1. orthorhombic Hf6Zr3FeNi4Ru [Pmma, no. 51]: ML-r2SCAN lowest plasma frequency ω_p 1.9 eV
2. Y2Mn3Co4Pb4 [P4/nbm]: ML-r2SCAN lowest plasma frequency ω_p 1.8 eV
3. V5Zn6Co6Cu2Rh3 [P-1]: ML-r2SCAN lowest plasma frequency ω_p 1.6 eV
4. tetragonal ZnCrTe2 [I-42d, no. 122]: ML-r2SCAN lowest plasma frequency ω_p 2.1 eV
5. tetragonal Pt6GeSb [P4/mmm, no. 123]: ML-r2SCAN lowest plasma frequency ω_p 2.9 eV
6. ScCu6Pt [Imm2]: ML-r2SCAN lowest plasma frequency ω_p 4.0 eV
7. tetragonal Ti6VRh5 [P4/mmm, no. 123]: ML-r2SCAN lowest plasma frequency ω_p 2.4 eV
8. orthorhombic LaAuAl [Pnma, no. 62]: ML-r2SCAN lowest plasma frequency ω_p 2.6 eV
9. hexagonal SrPdZn [P-62m, no. 189]: ML-r2SCAN lowest plasma frequency ω_p 3.8 eV
10. tetragonal BaHg2Tl2 [P4_2/mnm, no. 136]: ML-r2SCAN lowest plasma frequency ω_p 2.4 eV
11. ScPt2Zn3 [P6/mmm]: ML-r2SCAN lowest plasma frequency ω_p 4.7 eV
12. Sc3PdZn [Cmcm]: ML-r2SCAN lowest plasma frequency ω_p 2.0 eV
13. La2Nb5CuO8 [Fmm2]: ML-r2SCAN lowest plasma frequency ω_p 0.8 eV
14. rhombohedral C2Co17 [R-3m, no. 166]: ML-r2SCAN lowest plasma frequency ω_p 2.8 eV
15. orthorhombic Y3Cu [Pnma, no. 62]: ML-r2SCAN lowest plasma frequency ω_p 1.2 eV
16. rhombohedral Ir5Pt [R3, no. 146]: ML-r2SCAN lowest plasma frequency ω_p 7.1 eV